Surrogate-model predictions

[surrogate HSE06] zinc-blende AlAs, substitutional Ti on the Al site directly beside interstitial Cr (remark: shallow levels aren't counted): thermodynamic 0/-1 level above the valence band = 1.96 eV
[ML-predicted HSE06] HfO2 (Pca21), substitutional beryllium on the hafnium sublattice paired with interstitial beryllium: binding energy (positive if they attract) (Be_Hf(-2) + Be_i(+2) → Be_Hf–Be_i(0)) = 2.27 eV
[ML-estimated HSE06] cubic In2O3, nearest-neighbour pair of the Ti-on-In substitution and the Be_In substitutional defect: energy released by the reaction Be_In(-1) + Ti_In(+1) → Be_In–Ti_In(0) = 0.48 eV
[estimated HSE06] α-Al2O3 (R-3c), empty Al lattice site adjacent to Br occupying one O site: binding energy when E_F lies at mid-gap = 2.95 eV
[ML-predicted HSE06] rutile SnO2, B_Sn-Si_O complex: binding energy (attraction positive) for B_Sn(-1) + Si_O(+6) → B_Sn–Si_O(+5) = 4.98 eV
[ML-predicted HSE06] crystalline InGaZnO4, with Ga and Zn ordered in rows, Li on Zn's site next to Y on Ga's site: binding energy (positive if they attract) (Li_Zn(-1) + Y_Ga(0) → Li_Zn–Y_Ga(-1)) = 0.1 eV
[estimated HSE06] alpha-GaN, vacant Ga site as a nearest neighbour of Co at an interstitial site: Fermi-level-dependent binding energy at mid-gap = 4.01 eV
[estimated HSE06] monoclinic ZrO2, Sn(i) in charge state +2: migration enthalpy = 2.42 eV
[ML-estimated HSE06] wurtzite AlN (P63mc), Cd on the Al site next to Li substituting for Al: complex binding energy, Cd_Al(-1) + Li_Al(-1) → Cd_Al–Li_Al(-2) = -0.21 eV
[surrogate HSE06] zinc-blende GaAs, complex of a Br_As substitution and a Ga atom occupying an As site: stabilization energy of the pair in Br_As(+2) + Ga_As(-2) → Br_As–Ga_As(0) = 1.14 eV
[ML-estimated HSE06] HfZrO4 (Pc), W_Hf-Zn_Hf pair, an ordered alloy (remark: shallow levels aren't counted): transition level above valence band (+4/+3) = 0.15 eV
[surrogate HSE06] wurtzite zinc oxide (P63mc, #186), vanadium at an interstitial site next to a substitutional Ga impurity at the Zn site (remark: shallow levels aren't counted): ε(4+/3+) − Ev = 0.8 eV